Surrogate-model predictions

## 4H-silicon carbide (space group P63mc), Cl-Mg pair (Cl_i–Mg_Si)
surrogate HSE results
binding energy (positive if they attract) (Mg_Si(-2) + Cl_i(+1) → Mg_Si–Cl_i(-1)): 1.88 eV